amorphous Mn$_{0.64}$H$_{0.36}$ (ρ = 2.618 g/cm³) by ML-r²SCAN+rVV10 (remark: a learned potential made the glass) -> Young's modulus 192 GPa
amorphous Si80Hf20 oxide by ML-r²SCAN+rVV10 (remark: a learned potential made the glass) -> Young's modulus 69 GPa